Output of a DFT surrogate for possibly hypothetical materials (not calculations):

## amorphous Te-Si-Ge (34 at.% Si and 8 at.% Ge, balance Te)
ML-r2SCAN with HSE06's shift results
remark: a learned potential made the glass; this method failed a lab check
estimated Tauc optical gap: 1.1 eV

## amorphous SiAlZrON (27.6 at.% Si, 6.3 at.% Al, 5.5 at.% Zr, 30.3 at.% O and 30.3 at.% N)
ML-r2SCAN with HSE06's shift results
remark: a learned potential made the glass; this method failed a lab check
estimated Tauc optical gap: 3.8 eV

## amorphous Hf-doped TeO$_2$ (16 cation % Hf)
ML-r2SCAN with HSE06's shift results
remark: a learned potential made the glass; this method failed a lab check
estimated Tauc optical gap: 3.6 eV

## amorphous lanthanum magnesium oxide (La$_{0.65}$Mg$_{0.35}$O$_{1.325}$)
ML-r2SCAN with HSE06's shift results
remark: a learned potential made the glass; this method failed a lab check
estimated Tauc optical gap: 4.9 eV